A fitted model's guesses for real and hypothetical materials (not first-principles results)

formula; space group; case; functional; remark; result
GaAg8Sn2; Imm2; -; ML-r2SCAN; -; Drude plasma energy ħΩ_p 5.73 eV
Hf5Sn3 deposited on α-Ga2O3(11-20); -; -; ML-r2SCAN; -; γ_int -4.11 J m-2
crystalline TaWN2–a-HfO2 interface; -; -; ML-r2SCAN; "a learned potential made the glass; this method failed a lab check"; effective work function of the metal on the dielectric 4.60 eV
Zn(0001) on Sr-ended SrHfO3(010) (orthorhombic perovskite structure); -; -; ML-r2SCAN+rVV10 with HSE06 band edges; -; n-type barrier height 2.36 eV
Y3Ta2Ga2Si; P3m1; -; ML-HSE06; -; predicted band gap E_g 0.00 eV
W3Ni–a-HfO2 interface; -; -; ML-r2SCAN; a learned potential made the glass; unrelaxed work of separation 2.76 J m-2
Ta3IrRh10; P1; -; ML-r2SCAN; -; Drude plasma energy ħΩ_p 4.12 eV
Mg2Y deposited on SiGe(001); -; -; ML-r2SCAN; -; γ_int -0.64 J m-2
AgMn4BiTe3; Cm; -; ML-HSE06; -; predicted band gap E_g 1.09 eV
W5Si3(100) covered by MnPt(001), coincidence cell 2; -; -; ML-r2SCAN+rVV10; this method failed a lab check; W_sep 3.49 J m-2
Ba2Si(100) [Pnma] with a NaLuS2(10-14) overlayer; -; -; ML-r2SCAN+rVV10 with HSE06 band edges; -; barrier height for holes going from the film to the substrate -2.74 eV
ordered Cs0.5Rb0.5CaErO3; P2_1; -; ML-r2SCAN; -; r2SCAN high-frequency relative permittivity 3.55
glassy Zr–Ti–Ta–Si (47 at.% Zr, 25 at.% Ti, 18 at.% Ta and 10 at.% Si); -; -; ML-r2SCAN; a learned potential made the glass; mass per unit volume 7.51 g/cm^3
La2P3; C2/m; (110) surface; ML-r2SCAN; -; surface energy σ 0.79 J m-2
In0.0625Al0.6875Ga0.25N–In0.1875Al0.4375Ga0.375N heterointerface, coherently strained to (10−10)-oriented GaN; -; -; ML-HSE06 with spin–orbit coupling; this method failed a lab check; barrier height for holes going from the first layer to the second layer -0.26 eV
Cs3TlTe2O8(01-14) surface; P-3m1; from the bulk band edges; ML-HSE06; -; IP 6.42 eV
ZnSiAs2(110) with a triclinic HfZrO4(001) [baddeleyite (001)] overlayer; -; -; ML-r2SCAN+rVV10 with HSE06 band edges; -; barrier height for holes going from the film to the substrate -3.51 eV
TaMoN(001) on BeAl2O4(100); -; -; ML-r2SCAN+rVV10 with HSE06 band edges; this method failed a lab check; n-type barrier height 4.08 eV
LaRu2(111) covered by MgAu(100); -; -; ML-r2SCAN+rVV10; this method failed a lab check; W_sep 2.64 J m-2
Fe3Mo–a-ZrO2 interface, interfacial oxygen 4.5 nm⁻²; -; -; ML-r2SCAN; a learned potential made the glass; unrelaxed work of separation 2.88 J m-2
C2/m SrBi2O4(100) on I41/a HfGeO4(112); -; -; ML-r2SCAN+rVV10; this method failed a lab check; W_sep 0.97 J m-2
AgZnAl14; R-3m; -; ML-r2SCAN; -; predicted band gap E_g 0.00 eV
TiN(001) on YTaO4(010) (M′-fergusonite structure); -; -; ML-r2SCAN+rVV10 with HSE06 band edges; -; n-type barrier height 0.55 eV
Ta0.54Si0.37Hf0.09Ox glass; -; -; ML-r2SCAN+rVV10; a learned potential made the glass; mass per unit volume 5.67 g/cm^3